R-3m NaTlO2(10-14) on P42/mnm SnO2(110) by ML-r2SCAN+rVV10 (remark: this method failed a lab check) => work per unit area to separate the interface into two free surfaces 1.28 J/m²
PbTiO$_3$(100) [P4mm] on top of ThOS(001) [P4/nmm] by ML-r2SCAN+rVV10 (remark: this method failed a lab check) => work per unit area to separate the interface into two free surfaces 0.84 J/m²
TaMoN(001) [P4/nmm] on top of 4H SiC(10$\bar{1}$0) by ML-r2SCAN+rVV10 (remark: this method failed a lab check) => work per unit area to separate the interface into two free surfaces 2.28 J/m²
TiO$_2$(100) [P4$_2$/mnm] on top of BAs(111)B [F$\bar{4}$3m] by ML-r2SCAN+rVV10 (remark: this method failed a lab check) => work per unit area to separate the interface into two free surfaces 1.18 J/m²